Surrogate-model predictions

We ran surrogate r²SCAN+rVV10 on hexagonal WSe₂(0001) with a tetragonal PrSF(001) overlayer and found that its work of separation is 0.3 J/m².

When cubic Ta₃Al₂C(100) with a hexagonal Cd(0001) overlayer is calculated with surrogate r²SCAN+rVV10, the work of separation is 2.27 J/m².

We ran surrogate r²SCAN+rVV10 on P4/mmm NbRu(101) on P63/mmc Pm(0001) and found that its work of separation is 3.33 J/m².

When hexagonal MoSe₂(0001) with a tetragonal K₂MgH₄(001) overlayer is calculated with surrogate r²SCAN+rVV10, the work of separation is 0.29 J/m².